Approximate values from a learned model for known or invented materials (not first-principles results)

ML-r²SCAN+rVV10 with HSE06 band edges predicts that orthorhombic SrSi6N8(100) covered by monoclinic CuNbO3(021) has a valence offset (film less substrate) of 0.50 eV.
ML-r²SCAN+rVV10 with HSE06 band edges predicts that rhombohedral InGaZnO4(11-20) covered by monoclinic Cu2SiSe3(010) has a valence offset (film less substrate) of 2.51 eV.
ML-r²SCAN+rVV10 with HSE06 band edges predicts that rhombohedral SnSb2Te4(0001) covered by fluorite CaF2(110) has a valence offset (film less substrate) of -4.29 eV.
ML-r²SCAN+rVV10 with HSE06 band edges gives cubic SiGe(110) covered by α-BaCu2S2(001) a valence offset (film less substrate) of -0.68 eV.
ML-r²SCAN+rVV10 with HSE06 band edges predicts that cubic BAs(110) covered by cubic NaBr(100) has a valence offset (film less substrate) of -1.91 eV.
ML-r²SCAN+rVV10 with HSE06 band edges predicts that cubic MgAl2O4(100) covered by perovskite GdGaO3(100) (remark: 4f levels left out) has a valence offset (film less substrate) of 0.23 eV.
ML-r²SCAN+rVV10 with HSE06 band edges gives P-43m Cu3TaSe4(110) on Fm-3m NaCl(100) a valence offset (film less substrate) of 3.17 eV.
ML-r²SCAN+rVV10 with HSE06 band edges gives β-Mg2V2O7(001) covered by wurtz-stannite Cu2ZnSiS4(010) a valence offset (film less substrate) of 2.80 eV.
ML-r²SCAN+rVV10 with HSE06 band edges predicts that monoclinic Ga2O3(100) covered by orthorhombic InGaN2(100) [wurtzite (11-20)] has a valence offset (film less substrate) of 2.09 eV.
ML-r²SCAN+rVV10 with HSE06 band edges gives trigonal CuScS2(11-20) covered by monoclinic MgV2O6(001) a valence offset (film less substrate) of -2.90 eV.
ML-r²SCAN+rVV10 with HSE06 band edges gives cubic GeTe(100) covered by 4H SiC(10-10) a valence offset (film less substrate) of -1.86 eV.
ML-r²SCAN+rVV10 with HSE06 band edges gives monoclinic La2Si2O7(011) covered by rhombohedral GeSb2Te4(0001) a valence offset (film less substrate) of 1.39 eV.